Properties predicted by machine learning for materials that may not exist:

Task: estimate the ML-HSE result for C12H13N3O (P-1).
Answer: estimated VBM–CBM gap 3.78 eV

Q: What does ML-HSE give for Y7GaCo8S13 (R3m)?
A: The estimated VBM–CBM gap is 0.59 eV.

Task: estimate the ML-HSE result for NbAgI6 (P-31m).
Answer: estimated VBM–CBM gap 0.84 eV

Task: estimate the ML-HSE result for Sr7CaAu16S16 (C2/c).
Answer: estimated VBM–CBM gap 2.67 eV

Task: estimate the ML-HSE06+D3 result for TmLiS2 (I41md) (remark: 4f levels left out).
Answer: estimated VBM–CBM gap 2.80 eV

Task: estimate the ML-HSE result for Sr2MgSc2Sb2O10 (P-1).
Answer: estimated VBM–CBM gap 3.64 eV

Q: What does ML-HSE06 with spin-orbit coupling give for HfTiRhIr (I4mm)?
A: The estimated VBM–CBM gap is 0.00 eV.

Q: What does ML-HSE give for Cs2CuVI6 (P-4m2)?
A: The estimated VBM–CBM gap is 0.74 eV.

Task: estimate the ML-HSE result for ScSbO4 (C2/m).
Answer: estimated VBM–CBM gap 4.37 eV

Q: What does ML-HSEsol give for Ta2Cd11S7O9 (P-1)?
A: The estimated VBM–CBM gap is 1.96 eV.

Task: estimate the ML-HSE result for RbNa2SnF8 (P2/m).
Answer: estimated VBM–CBM gap 4.51 eV

Q: What does ML-HSE give for NaPb2CrBr8 (P-1)?
A: The estimated VBM–CBM gap is 2.64 eV.

Task: estimate the ML model of an optimally tuned hybrid with spin-orbit coupling result for Sc3InP4 (I4/mmm).
Answer: estimated VBM–CBM gap 0.31 eV

Task: estimate the ML-GW (G₀W₀@r²SCAN) result for HfGe2N4 (Pbam).
Answer: estimated VBM–CBM gap 2.68 eV

Q: What does ML-HSE give for K16Na16(TeSeO2)(TeO3)15 (P1)?
A: The estimated VBM–CBM gap is 4.28 eV.

Q: What does ML-HSE give for LiScGeWO6 (Cc)?
A: The estimated VBM–CBM gap is 2.61 eV.

Q: What does ML-HSE give for C19H15FeNO3 (P-1)?
A: The estimated VBM–CBM gap is 3.47 eV.

Q: What does ML-HSE give for CuAsSe2 (P3m1)?
A: The estimated VBM–CBM gap is 0.87 eV.

Q: What does ML-HSE give for NaAgZrF6 (P-31c)?
A: The estimated VBM–CBM gap is 5.31 eV.

Q: What does ML-HSE give for CaRh2Te3 (Pm)?
A: The estimated VBM–CBM gap is 0.00 eV.

Q: What does ML-HSE give for Rb4Zr2(O2)F10 (C2/m)?
A: The estimated VBM–CBM gap is 6.00 eV.

Q: What does ML-HSE give for K3Na2ReO6 (C2/m)?
A: The estimated VBM–CBM gap is 3.72 eV.

Task: estimate the ML-HSE result for YV3O6 (P21/c).
Answer: estimated VBM–CBM gap 2.50 eV

Task: estimate the ML-HSE result for ZnMnSeS (Pmmm).
Answer: estimated VBM–CBM gap 2.61 eV

Task: estimate the ML-HSE result for Sc3S4 (Pbam).
Answer: estimated VBM–CBM gap 0.00 eV

Task: estimate the ML-HSE result for C12H8BrFO (Cc).
Answer: estimated VBM–CBM gap 3.75 eV

Q: What does ML-DD-RSH-CAM with spin-orbit coupling give for Sr2SnO4 (P21)?
A: The estimated VBM–CBM gap is 5.97 eV.

Q: What does ML-HSE give for C2H12AgN10O6 (P-1)?
A: The estimated VBM–CBM gap is 2.68 eV.

Q: What does ML-HSE give for GaWSe3 (P3)?
A: The estimated VBM–CBM gap is 1.43 eV.

Task: estimate the ML-HSE result for CaSeInSn (Amm2).
Answer: estimated VBM–CBM gap 0.00 eV

Q: What does ML-HSE give for Cr5Si (P-3m1)?
A: The estimated VBM–CBM gap is 0.00 eV.

Task: estimate the ML-HSE result for Mg2InV (R-3m).
Answer: estimated VBM–CBM gap 0.00 eV